Predictions of a model fitted to DFT for real and hypothetical materials (not calculations).

Calculations on CsC6O3FH2I2(010) (P-1) (from the bulk band edges) with ML-r2SCAN+rVV10 yield an ionization energy of 5.41 eV.